Machine-learning estimates, not calculations

wurtzite ZnO (space group P63mc), Sr on Zn's site next to interstitial Fe; surrogate HSE06 hybrid DFT; association energy (positive = bound) for (Sr(Zn)-Fe(i))[2+] formed from Sr(Zn)[0] + Fe(i)[2+] 0.12 eV
anatase (TiO2), pair made of copper in an interstitial position and the oxygen vacancy; ML-estimated HSE06 hybrid DFT; association energy (positive = bound) for (V(O)-Cu(i))[4+] formed from V(O)[2+] + Cu(i)[2+] -0.25 eV